Machine-learning estimates for real and hypothetical materials (not first-principles results)

monoclinic HfO2 (10-1) with a rutile IrO2 (101) overlayer was studied in ML-r2SCAN+rVV10 (remark: this method failed a lab check), where its work of separation equals 2.02 J/m².
Within ML-r2SCAN+rVV10, KAc3GeTe3 (I4132) is found to have a formation energy from the elements of -1.57 eV/atom.
a (11-22)-oriented Nb3VN4 surface (P-6m2) was studied in ML-RPBE, where its RPBE adsorption energy of OH equals -1.77 eV.
InxAl1−xP (x = 0.375)/Si1−xGex (x = 0.15625) on a (001) Si0.75Ge0.25 substrate was studied in ML-HSE06 with spin–orbit coupling (remark: this method failed a lab check), where its conduction band step from In0.375Al0.625P to Si0.84375Ge0.15625 equals -0.21 eV.
V2Ru3Si2 (R3m) was studied in ML-DFT (r2SCAN), where its formation energy from the elements equals -0.61 eV/atom.
Ca0.8Sc0.2O1.1/Si was studied in ML-r2SCAN with hybrid band edges (remark: a learned potential made the glass; this method failed a lab check), where its ΔE_c (Ca0.8Sc0.2O1.1 relative to Si) equals 1.31 eV.
Within ML-DFT (r2SCAN), CaAgRh2Al (I-4m2) is found to have a formation energy from the elements of -0.44 eV/atom.
Within an ML model of the study of a defect (r2SCAN, against HSE06's band edges), magnesium at the copper position (Mg_Cu) in BiCuOS (P4/nmm) (remark: further charges may be stable) is found to have a defect formation energy (DFE) with E_F at the center of the band gap, under defect-favoring growth conditions of 1.65 eV.
Within ML-r2SCAN+rVV10, α-In2Se3 monolayer (octahedral In down)/NiSi2 (111) is found to have an unrelaxed work of adhesion of 0.80 J/m².
Within ML-r2SCAN+rVV10 with HSE06 band edges, ZrSiO4 (101) (zircon structure) covered by CuPd (110) is found to have an E_c − E_F at the interface of 3.42 eV.
Interstitial H in Ca3B7N7Te3 (P21/m) was studied in an ML model of the study of a defect (r2SCAN+rVV10, against HSE06's band edges) (remark: further charges may be stable), where its defect formation energy (DFE) with E_F at the center of the band gap, under defect-favoring growth conditions equals 1.34 eV.
glassy Si–As–Te (6 at.% Si, 30 at.% As and 64 at.% Te) was studied in an ML model of a learned potential, where its specific mass equals 5.28 g/cm^3.